AlMn2CrB4 (Pmmm) | ML-r²SCAN | C11: 442 GPa
barium hexafluoroantimonate (P-1) | ML-r²SCAN+rVV10 | C11: 56 GPa
V3S2Se2 (C2/m) | ML-r²SCAN | C11: 136 GPa
Co3Ga6Zn2Al2Ca2 (I4mm) | ML-r²SCAN | C11: 162 GPa
Cu2S2O7 (P-1) | ML-r²SCAN | C11: 77 GPa
Ho3Ru2Mg3 (Cmcm) | ML-r²SCAN | C11: 98 GPa
Ni18ZnMn7Ti5Ca7 (Cm) | ML-r²SCAN | C11: 154 GPa
La2NiIrH2N2 (P-4m2) | ML-r²SCAN | C11: 212 GPa
Sr3YB24 (P-4m2) | ML-r²SCAN | C11: 451 GPa
CuAs2F8 (P-1) | ML-r²SCAN+rVV10 | C11: 40 GPa
Hf4P3Cu (P4/mmm) | ML-r²SCAN | C11: 267 GPa
PtTi2Mg3Y3 (P-62m) | ML-r²SCAN | C11: 91 GPa
AlYSr2Te4 (P2/m) | ML-r²SCAN+rVV10 | C11: 71 GPa
ZnCu3La3 (C2/m) | ML-r²SCAN | C11: 67 GPa
Ga3Ni3Zr2 (Pmmm) | ML-r²SCAN | C11: 208 GPa
NiCr2Sc6Ge6 (C2/m) | ML-r²SCAN | C11: 191 GPa
Mo3Zn2Ge4 (Pnma) | ML-r²SCAN | C11: 298 GPa
Cd2MnMgS4 (P-4m2) | ML-r²SCAN+rVV10 and r²SCAN | C11: 89 GPa
LaSb2Au2Cl2 (P42/mmc) | ML-r²SCAN | C11: 102 GPa
FeMnMo2N (F-43m) | ML-r²SCAN | C11: 390 GPa
In2Mg3Ca2 (C2/m) | ML-r²SCAN | C11: 58 GPa
CuGa3HfY2 (P-3) | ML-r²SCAN | C11: 162 GPa
CrSr3C3 (P63/m) | ML-r²SCAN | C11: 80 GPa
Pd2InSi2 (Fmmm) | ML-r²SCAN | C11: 163 GPa
BeDy2S4 (C2) | ML-r²SCAN+rVV10 | C11: 127 GPa
Cd2Sb14AsH10I3 (Cmce) | ML-r²SCAN+rVV10 | C11: 38 GPa
ScLaTe2 (R-3m) | ML-r²SCAN | C11: 93 GPa
NiTaP (Pnma) | ML-r²SCAN | C11: 367 GPa
LiY (Pnma) | ML-r²SCAN | C11: 51 GPa
MgTi7H2C3N3 (R3m) | ML-r²SCAN | C11: 452 GPa
ScAg2SbS4 (Pmn21) | ML-r²SCAN+rVV10 | C11: 83 GPa
Pd3MgFe4 (P41212) | ML-r²SCAN | C11: 197 GPa